README: all listed values are machine-learned estimates of what the stated method would give and should not be cited as calculations or measurements. Some random noise has been added.

If ML-estimated DFT-r2SCAN is used for a single N atom replacing Ge at an interface site in the ZrGe/Ge(110) stack (remark: an idealized interface), the resulting dopant segregation energy is -3.1 eV.
Note on Re(0001) on MoO₂(-101) with N at 3.7 atoms per nm² where the two meet (remark: not checked against measurements): relaxed film-substrate work of separation with ML-estimated DFT-r2SCAN is 1.27 J m-2.
Next is the Cu_Si–Ti_Si pair in Si (silicon), where ML-estimated DFT-HSE06 puts the pairing energy for neutral defects (isolated defects minus complex) at about 1.4 eV.
The entry for a film of Sn(100) on PtSi(111) with an amount of Si equivalent to 1.00 ML at the interface (remark: this method has passed no lab check, and failed one on pairs that react) records the ML-estimated r2SCAN+rVV10 work of separation as about 1.10 J m-2.
Question: For Na on Ge's site next to interstitial Na in diamond-cubic Ge (Fd-3m), what is the binding energy of the complex for neutral defects (positive = bound) in ML-estimated DFT-HSE06? Answer: about 1.58 eV.
Question: For interstitial Cr next to interstitial Ni in diamond-cubic Ge (Fd-3m), what is the binding energy (neutral pair from neutral constituents, isolated defects minus complex) in ML-estimated DFT-HSE06? Answer: 1.0 eV.
Method: ML-estimated DFT-r2SCAN; property: segregation energy (dopant energy at the best interface site minus that inside the semiconductor); structure: CoSi₂ (fluorite type) on Ge(111) with Na at an interstitial site at the interface (remark: an idealized interface); value: -0.6 eV.
